Values estimated by a neural network for known or invented materials (not first-principles results).

We ran ML-r2SCAN on amorphous Si76Ge16W8 oxide (remark: a learned potential made the glass) and found that its total dielectric constant (electronic + ionic) is 4.34.
When amorphous Ti58Si42 oxide is calculated with ML-r2SCAN (remark: a learned potential made the glass), the total dielectric constant (electronic + ionic) is 11.5.
We ran ML-r2SCAN on non-crystalline Y2O3–TiO2 (70.9 mol% Y2O3, 29.1 mol% TiO2) (remark: a learned potential made the glass) and found that its total dielectric constant (electronic + ionic) is 19.7.
When non-crystalline GeO2–Ga2O3–WO3 (86.9 mol% GeO2, 4.7 mol% Ga2O3, 8.4 mol% WO3) is calculated with ML-r2SCAN (remark: a learned potential made the glass), the total dielectric constant (electronic + ionic) is 6.19.
We ran ML-r2SCAN on non-crystalline P2O5–HfO2 (68.1 mol% P2O5, 31.9 mol% HfO2) (remark: a learned potential made the glass) and found that its total dielectric constant (electronic + ionic) is 5.95.
When amorphous La81Ta12W7 oxide is calculated with ML-r2SCAN (remark: a learned potential made the glass), the total dielectric constant (electronic + ionic) is 24.8.
We ran ML-r2SCAN on amorphous Ba52Te48 oxide (remark: a learned potential made the glass) and found that its total dielectric constant (electronic + ionic) is 13.1.
We ran ML-r2SCAN on non-crystalline Ge15Te34Se51 (at.%) (remark: a learned potential made the glass) and found that its total dielectric constant (electronic + ionic) is 15.5.
When amorphous In66Si14Zn13W7 oxide is calculated with ML-r2SCAN (remark: a learned potential made the glass), the total dielectric constant (electronic + ionic) is 14.5.
We ran ML-r2SCAN on non-crystalline Si0.65Al0.35O0.36N0.98 (remark: a learned potential made the glass) and found that its total dielectric constant (electronic + ionic) is 8.7.
We ran ML-r2SCAN on amorphous Ba51Si22Fe13Cu14 oxide (remark: a learned potential made the glass) and found that its total dielectric constant (electronic + ionic) is 13.1.
We ran ML-r2SCAN on non-crystalline TiO2–Sc2O3–Ta2O5–Al2O3 (51.9 mol% TiO2, 22.2 mol% Sc2O3, 13.3 mol% Ta2O5, 12.6 mol% Al2O3) (remark: a learned potential made the glass) and found that its total dielectric constant (electronic + ionic) is 20.7.
We ran ML-r2SCAN on non-crystalline Ga2O3–SiO2–ZrO2 (29.9 mol% Ga2O3, 45.5 mol% SiO2, 24.7 mol% ZrO2) (remark: a learned potential made the glass) and found that its total dielectric constant (electronic + ionic) is 9.5.
When non-crystalline Al2O3–TiO2–La2O3 (31.3 mol% Al2O3, 50.7 mol% TiO2, 17.9 mol% La2O3) is calculated with ML-r2SCAN (remark: a learned potential made the glass), the total dielectric constant (electronic + ionic) is 17.9.
We ran ML-r2SCAN on non-crystalline ZrO2–SiO2 (86 mol% ZrO2, 14 mol% SiO2) (remark: a learned potential made the glass) and found that its total dielectric constant (electronic + ionic) is 20.5.
We ran ML-r2SCAN on amorphous P86Sc14 oxynitride with 50% N (remark: a learned potential made the glass) and found that its total dielectric constant (electronic + ionic) is 7.9.
We ran ML-r2SCAN on non-crystalline Ta2O5–Bi2O3 (71 mol% Ta2O5, 29 mol% Bi2O3) (remark: a learned potential made the glass) and found that its total dielectric constant (electronic + ionic) is 22.7.
When non-crystalline SnO2-ZnO-In2O3 (molar ratio 83.8:11.5:4.7) is calculated with ML-r2SCAN (remark: a learned potential made the glass), the total dielectric constant (electronic + ionic) is 14.8.
We ran ML-r2SCAN on amorphous Hf30Al30Ge20Zr20 oxide (remark: a learned potential made the glass) and found that its total dielectric constant (electronic + ionic) is 14.2.
When non-crystalline Ge12As6S82 (at.%) is calculated with ML-r2SCAN (remark: a learned potential made the glass), the total dielectric constant (electronic + ionic) is 5.43.
We ran ML-r2SCAN on non-crystalline La2O3–HfO2–GeO2 (38.9 mol% La2O3, 37.5 mol% HfO2, 23.6 mol% GeO2) (remark: a learned potential made the glass) and found that its total dielectric constant (electronic + ionic) is 20.5.
We ran ML-r2SCAN on amorphous Zn33Hf29Ga26Sn12 oxide (remark: a learned potential made the glass) and found that its total dielectric constant (electronic + ionic) is 15.0.
We ran ML-r2SCAN on amorphous Mg81Si12Sn7 oxide (remark: a learned potential made the glass) and found that its total dielectric constant (electronic + ionic) is 10.0.
We ran ML-r2SCAN on amorphous Zn46In39W15 oxide (remark: a learned potential made the glass) and found that its total dielectric constant (electronic + ionic) is 16.2.